Surrogate-model predictions

With ML-r²SCAN+rVV10, we obtain for a monoclinic CuAl (001)/cubic LaCd (100) junction a work of separation of 2.82 J/m².
With ML-r²SCAN+rVV10, we obtain for P213 CoSi(110) on P4/mbm Hf3Si2(110) a work of separation of 4.2 J/m².
Calculations on a cubic CdS (100)/tetragonal BaWO₄ (001) junction with ML-r²SCAN+rVV10 yield a work of separation of 0.71 J/m².
With ML-r²SCAN+rVV10, we obtain for a tetragonal CuAu (001)/tetragonal WSi₂ (110) junction a work of separation of 3.54 J/m².
With ML-r²SCAN+rVV10, we obtain for R-3m As(0001) on Fm-3m KBr(110) (remark: this method failed a lab check: work of separation) a work of separation of 0.24 J/m².
Calculations on a rhombohedral NaInSe₂ (11-20)/cubic InP (110) junction with ML-r²SCAN+rVV10 yield a work of separation of 1 J/m².
Calculations on a hexagonal Re (10-10)/cubic NiMnSb (100) junction with ML-r²SCAN+rVV10 yield a work of separation of 3.88 J/m².
Calculations on a tetragonal TiAlN₂ (001) [rock salt (100)]/cubic K₂Se (111) junction with ML-r²SCAN+rVV10 (remark: this method failed a lab check: work of separation) yield a work of separation of 0.37 J/m².
With ML-r²SCAN+rVV10, we obtain for a cubic Mo₃Si (110)/cubic KZnF₃ (110) junction (remark: this method failed a lab check: work of separation) a work of separation of 1.49 J/m².
With ML-r²SCAN+rVV10, we obtain for a cubic Cu₃Au (111)/trigonal TiSe₂ (0001) junction a work of separation of 1.1 J/m².
Calculations on I4/mmm Pt2Si(100) on C2/m Ga2O3(100) with ML-r²SCAN+rVV10 (remark: this method failed a lab check: work of separation) yield a work of separation of 0.69 J/m².
With ML-r²SCAN+rVV10, we obtain for an orthorhombic ZrPtGe (100)/trigonal Sm₂O₂S (01-11) junction (remark: this method failed a lab check: work of separation) a work of separation of 2.14 J/m².
Calculations on a monoclinic Ni₃Sn₄ (100)/L12 ThRh₃ (111) junction with ML-r²SCAN+rVV10 yield a work of separation of 3.21 J/m².
With ML-r²SCAN+rVV10, we obtain for a fluorite-type NiSi₂ (111)/bcc Nb (100) junction a work of separation of 4.05 J/m².
Calculations on a tetragonal Si₃Ge (110) [diamond structure (100)]/orthorhombic Bi₂GeO₅ (100) junction with ML-r²SCAN+rVV10 yield a work of separation of 3.14 J/m².
Calculations on R-3c Al2O3(01-12) on P63/mmc BaAgSb(10-10) with ML-r²SCAN+rVV10 yield a work of separation of 0.54 J/m².